| formula | symmetry | case | functional | remark | result |
|---|---|---|---|---|---|
| CaMnB2O5 | P21/c | V_O^×, O-rich | ML-r²SCAN | - | formation energy 5.94 eV |
| MgNi4Si2 | I4/mcm | - | ML-r²SCAN | - | bulk modulus 165 GPa |
| Bi12Sb3AsS3O9 | C222 | O vacancy | ML-r2SCAN with HSE06 band edges | further charges may be stable | transition level above valence band (0/-1) 0.60 eV |
| ordered In0.875Al0.125As | F-43m | As_In | ML-HSE | further charges may be stable | transition level above valence band (+1/0) 0.63 eV |
| La2Mn2O5 | C2/m | - | ML-r²SCAN | without LO-TO splitting | highest zone-center phonon 548 cm-1 |
| Rb3KAu6S5 | P31m | - | ML-HSE | - | predicted band gap 3.12 eV |
| bilayer of SeP2S6 | - | - | ML-r2SCAN+rVV10 | this method failed a lab check | work of separation 0.240 J/m² |
| NbO(PO4) | Cc | (110) surface, from the bulk band edges | ML-r²SCAN | - | ionization potential 9.68 eV |